Within ML-r2SCAN+U, CaNiTeO6 [C2/c] is found to have a hole effective mass mh* of 5 m₀.
Within ML-r2SCAN, ZnYMnS4 [P-1] is found to have a hole effective mass mh* of 1.5 m₀.
Within ML-r2SCAN, ReLi2F6 [P4_2/mnm] is found to have a hole effective mass mh* of 14 m₀.
Within ML-r2SCAN+rVV10, PuNa2Se3 [C2/m] is found to have a hole effective mass mh* of 2.5 m₀.
Within ML-r2SCAN+rVV10, NiH28C28N2O6 [I-4] is found to have a hole effective mass mh* of 12 m₀.
K2O [Fm-3m] was studied in ML-r2SCAN, where its hole effective mass mh* equals 8 m₀.
PbCs4I6 [R-3c] was studied in ML-r2SCAN+rVV10, where its hole effective mass mh* equals 5 m₀.
Within ML-r2SCAN, Cs3LiSnO4 [Ccce] is found to have a hole effective mass mh* of 8 m₀.
Within ML-r2SCAN, BaTa2F12 [P1] is found to have a hole effective mass mh* of 31 m₀.
Within ML-r2SCAN, HfZn4N4 [Pnma] is found to have a hole effective mass mh* of 1.2 m₀.
Ag3PbF7 [Cm] was studied in ML-r2SCAN, where its hole effective mass mh* equals 11 m₀.
Y3BiO6 [Cmc21] was studied in ML-r2SCAN, where its hole effective mass mh* equals 2.2 m₀.
laurionite-type PbOHBr was studied in ML-r2SCAN, where its hole effective mass mh* equals 1.7 m₀.
Within ML-r2SCAN+rVV10, ordered Hg0.5Cd0.5Se [P-62c] is found to have a hole effective mass mh* of 0.8 m₀.
K3HPo [Pm-3m] was studied in ML-r2SCAN+rVV10, where its hole effective mass mh* equals 1.4 m₀.
MgHf2P4Te12 [C2] was studied in ML-r2SCAN, where its hole effective mass mh* equals 1.0 m₀.
Within ML-r2SCAN, VMgSiO4 [Cmcm] is found to have a hole effective mass mh* of 11 m₀.
Within ML-r2SCAN, Fe7Nd14Ba7KSbSe37 [P-1] is found to have a hole effective mass mh* of 13 m₀.
Na2Zn2Be3F12 [P213] was studied in ML-r2SCAN, where its hole effective mass mh* equals 18 m₀.
Within ML-r2SCAN, YSr2AsO6 [Fm-3m] is found to have a hole effective mass mh* of 2.1 m₀.
Within ML-r2SCAN, As2P [P1] is found to have a hole effective mass mh* of 0.6 m₀.
BiCa4F10 [C2/m] was studied in ML-r2SCAN+U, where its hole effective mass mh* equals 5 m₀.
NiCl2·4H2O [P2_1/c] was studied in ML-r2SCAN+U+rVV10, where its hole effective mass mh* equals 7 m₀.
Within ML-r2SCAN+U, NbSnFeO6 [P4_2nm] is found to have a hole effective mass mh* of 1.9 m₀.
Within ML-r2SCAN+rVV10, ScK2P2S7 [P-1] is found to have a hole effective mass mh* of 2.6 m₀.
Within ML-r2SCAN+rVV10, GaNaTeSe [Cc] is found to have a hole effective mass mh* of 0.6 m₀.
Within ML-r2SCAN+U, LiBrF4 [C2/c] is found to have a hole effective mass mh* of 8 m₀.
Within ML-r2SCAN+rVV10, In3Sr3Ba3Sb10As [P-1] is found to have a hole effective mass mh* of 0.7 m₀.
Zr2PON [Pbca] was studied in ML-r2SCAN+rVV10, where its hole effective mass mh* equals 0.6 m₀.
Cd3K13TeBr17 [I-4] was studied in ML-r2SCAN+rVV10, where its hole effective mass mh* equals 8 m₀.
Within ML-r2SCAN+rVV10, Ag4Pu4NaCs3Cl18F6 [P2_1] is found to have a hole effective mass mh* of 6 m₀.
ZrTeO4 [C2/c] was studied in ML-r2SCAN, where its hole effective mass mh* equals 1.3 m₀.